Calculated results with some random noise added

{"formula": "diamond", "case": "As_C substitution next to Mg substituting for C", "xc": "approximate HSE06", "complex binding energy for total charge +1 [eV]": 2.36}
{"formula": "GeO2", "sg": "P3121", "case": "+2 state of the Mo interstitial, α-quartz, unpaired electrons: 2", "xc": "approximate HSE06", "kinetic barrier to long-range diffusion (along [0 0 1]) [eV]": 1.48}